Learned estimates of DFT results for possibly hypothetical materials

- SrSb2S4 (P21/c): ML-r2SCAN+rVV10 vibrational free energy (100 K) 26 meV/atom
- Cu2Ba3Zr2Sb2S10 (C2/m): ML-r2SCAN+rVV10 vibrational free energy (100 K) 26 meV/atom
- Cr2MnTe2O10 (P-1): ML-r2SCAN+U vibrational free energy (100 K) 74 meV/atom
- Al2SnS4 (Pnna): ML-DFT (r2SCAN) vibrational free energy (100 K) 41 meV/atom
- Tl3SbO3 (R3m): ML-r2SCAN+rVV10 vibrational free energy (100 K) 26 meV/atom
- Cr2Te3 (P-31c): ML-DFT (r2SCAN) vibrational free energy (100 K) 20 meV/atom
- PtMgF6 (P-31c): ML-r2SCAN+U vibrational free energy (100 K) 58 meV/atom
- BaNiSnO4 (Imma): ML-DFT (r2SCAN) vibrational free energy (100 K) 56 meV/atom
- Pd2LaO4 (I41/a): ML-DFT (r2SCAN) vibrational free energy (100 K) 57 meV/atom
- Ni5Si (Cmmm): ML-DFT (r2SCAN) vibrational free energy (100 K) 40 meV/atom
- BaVTeO6 (P-31c): ML-DFT (r2SCAN) vibrational free energy (100 K) 66 meV/atom
- VLiO3 (C2/c): ML-DFT (r2SCAN) vibrational free energy (100 K) 74 meV/atom
- PtTe (Fm-3m): ML-r2SCAN+rVV10 vibrational free energy (100 K) 13 meV/atom
- Al2Sr2SiO7 (P21): ML-DFT (r2SCAN) vibrational free energy (100 K) 79 meV/atom
- ZnSb2F12 (C2): ML-r2SCAN+rVV10 vibrational free energy (100 K) 54 meV/atom
- La2BaSe2F4 (P1): ML-DFT (r2SCAN) vibrational free energy (100 K) 28 meV/atom